A fitted model's guesses for materials that may not exist.

Calculations on AlTi2O5 in C2/m with ML-PBEsol yield a shear modulus μ of 77 GPa.